According to ML-DFT (r2SCAN), CaZrPt2As2 (space group P63/mmc) has an elastic constant C44 of 30.2 GPa.

At the ML-DFT (r2SCAN) level, La3PdRh2In2Sn (space group Amm2) shows an elastic constant C44 of 31.9 GPa.

According to ML-DFT (r2SCAN), Ga8SnIr3Pt10 (space group P4/mmm) has an elastic constant C44 of 60.8 GPa.

According to ML-DFT (r2SCAN), KLiGdF5 (space group P21/c) has an elastic constant C44 of 27.7 GPa.

According to ML-r2SCAN+rVV10, MnTi2Te6 (space group C2/m) has an elastic constant C44 of 18.1 GPa.

At the ML-DFT (r2SCAN) level, Sc2In2Co4Ni4Pt (space group R-3m) shows an elastic constant C44 of 52.2 GPa.

According to ML-DFT (r2SCAN), CaPdAsO6 (space group P312) has an elastic constant C44 of 46.3 GPa.

At the ML-r2SCAN+rVV10 level, KSnRh3I6Br6 (space group P-1) shows an elastic constant C44 of 8.9 GPa.

At the ML-DFT (r2SCAN) level, Y2Ag2Ge (space group C2/c) shows an elastic constant C44 of 32.1 GPa.

According to ML-r2SCAN+rVV10, ZnBaS2 (space group P3m1) has an elastic constant C44 of 18.8 GPa.

At the ML-DFT (r2SCAN) level, PtTa7Nb7WO40 (space group Cm) shows an elastic constant C44 of 45.9 GPa.

According to ML-DFT (r2SCAN), Hf3CuIn5 (space group P-62m) has an elastic constant C44 of 49.3 GPa.